Machine-learning estimates, not calculations

## TaN (10-10) [P-6m2]/LiBr (100) interface
estimated r2SCAN+rVV10 results
remark: this method failed a lab check: work of separation
ideal work of separation: 0.2 J m-2

## TbHg (111)/TaAs2 (10-1) interface
estimated r2SCAN+rVV10 results
ideal work of separation: 2.5 J m-2

## Au (100)/YPd3 (100) interface
estimated r2SCAN+rVV10 results
ideal work of separation: 3.6 J m-2

## HoHg (100)/Nb5Ge3 (211) interface
estimated r2SCAN+rVV10 results
ideal work of separation: 3.2 J m-2

## NdZn (100)/CsPbCl3 (100) interface
estimated r2SCAN+rVV10 results
remark: this method failed a lab check: work of separation
ideal work of separation: 1.6 J m-2

## KHoS2 (0001)/K2PtCl6 (111) interface
estimated r2SCAN+rVV10 results
ideal work of separation: 0.4 J m-2

## polar orthorhombic hafnia-type HfO2 (210)–Sc (0001) interface
estimated r2SCAN+rVV10 results
remark: this method failed a lab check: a work of adhesion's change between two substrates
ideal work of separation: 2.2 J m-2

## LaPd3 (111)/ZrB12 (111) interface
estimated r2SCAN+rVV10 results
ideal work of separation: 3.4 J m-2